According to ML-r2SCAN+rVV10, Mg3GeTe4 (I-42m, no. 121) (300 K) has a median mean free path (MFP) of heat-conducting phonons of 38 nm.
At the ML-r2SCAN level, Zn(HSO4)2 (P21/c) shows an αel of 12 Å³ per formula unit.